Output of a DFT surrogate for known or invented materials (not calculations).

With ML-DFT (r2SCAN), we obtain for Zr$_{2}$Nb$_{12}$CuPtAu$_{3}$ (Pmmm) an electron-phonon resistivity at 300 K of 107 μΩ-cm.
Calculations on ScGaO$_{2}$ (P$\bar{3}$m1) with ML-DFT (r2SCAN) yield an electron-phonon resistivity at 300 K of 29.5 μΩ-cm.
With ML-DFT (r2SCAN), we obtain for Y$_{3}$InAs$_{2}$Te$_{2}$ (R3m) an electron-phonon resistivity at 300 K of 71 μΩ-cm.
Calculations on Ni$_{9}$In$_{7}$Sc$_{2}$ (P6/mmm) with ML-DFT (r2SCAN) yield an electron-phonon resistivity at 300 K of 14.9 μΩ-cm.